Estimates for ideal, clean interfaces

| compound | method | remark | interfacial work of separation [J m⁻²] |
|---|---|---|---|
| I4/mmm Y2BiO2(101) on P-62m Pd2Ge(11-21) | estimated r2SCAN+rVV10 | - | 1.4 |
| Pmn21 Cu2HgSiS4(110) on I41/amd TbAsO4(110) | estimated r2SCAN+rVV10 | - | 0.5 |
| Fm-3m HfB12(100) on Cmcm ZrSi2(001) | estimated r2SCAN+rVV10 | - | 2.8 |
| cubic lanthanum aluminate (110) covered by cubic antiperovskite Sr3BiN(110) | estimated r2SCAN+rVV10 | - | 0.8 |
| tetragonal dititanium nitride (110) covered by orthorhombic nickel monosilicide (001) | estimated r2SCAN+rVV10 | - | 4.1 |
| Cmcm BaPd(111) on P63/mcm Ti5Si3(10-10) | estimated r2SCAN+rVV10 | - | 2.2 |
| rhombohedral cesium oxide (0001) covered by tetragonal tungsten disilicide (101) | estimated r2SCAN+rVV10 | this method failed a lab check: work of separation | 0.7 |
| cubic barium fluoride (111) covered by rhombohedral bismuth(01-15) | estimated r2SCAN+rVV10 | this method failed a lab check: work of separation | 0.2 |
| cubic YIr2(100) covered by orthorhombic hafnium monosilicide (110) | estimated r2SCAN+rVV10 | - | 3.9 |
| P-6m2 WN(10-10) on Cmcm TaB(010) | estimated r2SCAN+rVV10 | - | 4.1 |
| hexagonal manganese arsenide (10-10) covered by tetragonal dimolybdenum boride (001) | estimated r2SCAN+rVV10 | - | 3.3 |
| monoclinic Nb2Se3(10-1) covered by cubic hafnium nitride (100) | estimated r2SCAN+rVV10 | - | 1.5 |
| anti-ThCr2Si2-type La2BiO2(101) covered by orthorhombic YGe3(021) | estimated r2SCAN+rVV10 | - | 1.3 |
| tetragonal NaMgAs(101) covered by CsCl-type HoRh(110) | estimated r2SCAN+rVV10 | this method failed a lab check: work of separation | 1.1 |
| rhombohedral KNdS2(0001) covered by orthorhombic germanium selenide (001) | estimated r2SCAN+rVV10 | - | 0.3 |
| hexagonal YGa2(0001) covered by body-centered tetragonal protactinium(110) | estimated r2SCAN+rVV10 | - | 2.9 |
| R-3m Sr3V2O8(0001) on Pnma LaGaO3(110) | estimated r2SCAN+rVV10 | - | 1.4 |
| orthorhombic dinickel silicide (100) covered by rhombohedral nickel carbide (11-23) | estimated r2SCAN+rVV10 | - | 3.9 |
| R-3m HgIn(01-12) on Pnnm OsP2(001) | estimated r2SCAN+rVV10 | this method failed a lab check: work of separation | 1.8 |
| F-43m LuNiSb(110) on Pm-3m K3OI(110) | estimated r2SCAN+rVV10 | - | 0.8 |
| cubic barium stannate (100) covered by monoclinic hafnium tritelluride (001) | estimated r2SCAN+rVV10 | this method failed a lab check: work of separation | 0.5 |
| hexagonal CaIn2P2(0001) covered by anti-ThCr2Si2-type Gd2BiO2(101) | estimated r2SCAN+rVV10 | this method failed a lab check: work of separation | 1.1 |
| R-3m Bi(0001) on Pnnm OsP2(001) | estimated r2SCAN+rVV10 | this method failed a lab check: work of separation | 1.1 |
| cubic cobalt(II) oxide (100) covered by orthorhombic arsenic pentoxide (100) | estimated r2SCAN+rVV10 | - | 1.3 |